Within ML-r2SCAN+rVV10 with HSE06 band edges, the rhombohedral Fe2O3 (0001)/tetragonal AgGaS2 (101) heterojunction is found to have a valence offset (film less substrate) of -0.88 eV.
Within ML-r²SCAN, the dilute limit of Co doping in hexagonal ruthenium metal (space group P63/mmc) is found to have a heat of solution from its element of 0.57 eV.
A neutral S monovacancy in trigonal BiInS2 (space group P3m1) (under sulfur-rich conditions) was studied in ML-r2SCAN+rVV10, where its defect formation energy equals 1.68 eV.
Within ML-r²SCAN, the (100) surface of D011 nickel trialuminide is found to have a work function of 4.27 eV.